Estimated by a model fitted to DFT

formula, theory, remark, W_sep [J/m2]
pyrite-type RuTe₂(100)/tetragonal HgCdTe₂(100) [zincblende (110)] interface, estimated r2SCAN+rVV10, -, 0.57
LaScO₃(010)/Ni(001) interface, estimated r2SCAN+rVV10, this method failed a lab check: a work of adhesion's change between two substrates, 1.69